# Estimates from a network trained on simulations for real and hypothetical materials (not calculations)

Within ML-HSE06, NiMnCa5O7 [Cc] is found to have an estimated band gap of 3.69 eV.
Ba2RhH5 [I4mm] was studied in ML-HSE06, where its estimated band gap equals 0.93 eV.
UPb6O12 [R3] was studied in ML-HSE06, where its estimated band gap equals 2.02 eV.
IrFr8I6 [Pm-3m] was studied in ML-HSE06, where its estimated band gap equals 0.97 eV.